Crystal, Symmetry, Case, Theory, Remark, (+1/0) charge transition level above the VBM [eV]
monoclinic YWN3, C2/c, Cd(Y) defect, ML-r²SCAN with HSE06 band edges, further charges may be stable, 0.38
tetragonal Ba16MnZr7O32, P4/mmm, Eu(Ba) defect, ML-r²SCAN with HSE06 band edges, further charges may be stable, 2.17
triclinic Hf7ZrO16, P1, Nb(Zr) defect, ML-r²SCAN with HSE06 band edges, further charges may be stable, 3.67
orthorhombic Ge2SeO, Pmc2_1, As(Ge) defect, ML-r²SCAN+rVV10 with HSE06 band edges, further charges may be stable, 1.11
trigonal Nb3SBr7, P3m1, Te(Br) defect, ML-r²SCAN+rVV10 with HSE06 band edges, further charges may be stable, 0.17
monoclinic indium vanadate (InVO4), P2/c, Zr(In) defect, ML-r²SCAN with HSE06 band edges, further charges may be stable, 2.50
monoclinic C5H4N4O, P2_1/c, Si(N) defect, ML-HSE06 hybrid DFT, further charges may be stable, 1.26
tetragonal MgSnAs2, I-42d, Ni(Mg) defect, ML-r²SCAN+rVV10 with HSE06 band edges, further charges may be stable, 0.13
monoclinic Ag2HgGeS4, Pc, H(i) defect, ML-HSE06 hybrid DFT, further charges may be stable, 1.55
PbTiO3, I4/m, Zn on Ti's site, ML-r²SCAN with HSE06 band edges, further charges may be stable, 0.54
M-holmium tantalate, -, Br(O) defect, ML-r²SCAN with HSE06 band edges, further charges may be stable; 4f levels left out, 4.33
triclinic ZnTaO3F, P-1, Co(Zn) defect, ML-r²SCAN with HSE06 band edges, further charges may be stable, 2.09